Learned estimates of DFT results for possibly hypothetical materials.

ML-r2SCAN+rVV10 gives a neutral Se vacancy in Rb3Rh2IrSe6 (space group C2/m) (Se-rich) a formation energy of 2.78 eV.